formula, method, remark, work of separation [J/m²]
Mo (110) on a RuB2 (110) substrate, ML-r²SCAN+rVV10, this method failed a lab check, 4.99
La (001) on an α-cristobalite-type SiO2 (001) substrate, ML-r²SCAN+rVV10, this method failed a lab check, 2.72
Cd (0001) on a MoB (112) substrate, ML-r²SCAN+rVV10, this method failed a lab check, 1.83
CuPd(110) on ZnAl2O4(001) (spinel structure), ML-r²SCAN+rVV10, this method failed a lab check, 1.09
Ba(110) on Ti2N(110) (anti-rutile structure), ML-r²SCAN+rVV10, this method failed a lab check, 1.65
K (110) on a N-terminated Ti3AlN (001) substrate, ML-r²SCAN+rVV10, this method failed a lab check, 0.75
Pb (001) on a ReO3 (110) substrate, ML-r²SCAN+rVV10, this method failed a lab check, 0.62
Ru(0001) on TiO2(001) (brookite structure), ML-r²SCAN+rVV10, this method failed a lab check, 1.59
Os (0001) on a Ti-terminated Ti2AlC (0001) substrate, ML-r²SCAN+rVV10, this method failed a lab check, 6.13
Zn(0001) on ThO2(110) (fluorite structure), ML-r²SCAN+rVV10, this method failed a lab check, 0.96
Pt3Sn(111) on Ga2O3(11−20) (corundum structure), ML-r²SCAN+rVV10, this method failed a lab check, 1.18
Rh(111) on Al2O3(11−20) (corundum structure), ML-r²SCAN+rVV10, this method failed a lab check, 1.54
Al (001) on a Mo-terminated MoB2 (0001) substrate, ML-r²SCAN+rVV10, this method failed a lab check, 4.23
Ir (001) on a CoSi (110) substrate, ML-r²SCAN+rVV10, this method failed a lab check, 4.72
Re(0001) on NaCl(110) (rock salt structure), ML-r²SCAN+rVV10, this method failed a lab check, 0.60
Cu3Au (111) on a CaWO4 (001) substrate, ML-r²SCAN+rVV10, this method failed a lab check, 0.49
Re (0001) on a Sr-terminated SrHfO3 (101) substrate, ML-r²SCAN+rVV10, this method failed a lab check, 1.07
Na (110) on an α-cristobalite-type SiO2 (101) substrate, ML-r²SCAN+rVV10, this method failed a lab check, 0.20
Mo (110) on a Sr-terminated SrVO3 (001) substrate, ML-r²SCAN+rVV10, this method failed a lab check, 1.26
Pd(111) on ZnTiO3(0001) (ilmenite structure), ML-r²SCAN+rVV10, this method failed a lab check, 1.25
Ni (001) on an Al2SiO5 (101) substrate, ML-r²SCAN+rVV10, this method failed a lab check, 1.14
Ce(001) on AlN(10−10) (wurtzite structure), ML-r²SCAN+rVV10, this method failed a lab check, 2.43
CuPd (110) on an YAlO3 (001) substrate, ML-r²SCAN+rVV10, this method failed a lab check, 1.46
Ag(111) on LaB6(111) (calcium hexaboride structure), ML-r²SCAN+rVV10, this method failed a lab check, 1.35